Surrogate-model predictions

crystal, functional, remark, work of separation [J/m²]
Te₂O₅ (001) covered by HfB₂ (0001), ML-r2SCAN+rVV10, this method failed a lab check: work of separation, 4.1
Hf (0001) on Mo₂N (001), ML-r2SCAN+rVV10, "this method has passed no lab check, and failed one on pairs that react", 4.36
Cmcm FeAl6(001) on R-3m RbSmSe2(0001), ML-r2SCAN+rVV10, this method failed a lab check: work of separation, 0.28
KBr (100) covered by HfN (100), ML-r2SCAN+rVV10, this method failed a lab check: work of separation, 0.48
Zr₃AlN (021) covered by Pt₂Si (101), ML-r2SCAN+rVV10, -, 4.01
RbSmO₂ (101̄4) covered by Sr₃BiN (110), ML-r2SCAN+rVV10, -, 0.57
Fd-3m Ti2C(111) on Pm-3n W(111), ML-r2SCAN+rVV10, -, 5.2
cubic C (111) covered by SnWO₄ (010), ML-r2SCAN+rVV10, -, 1.33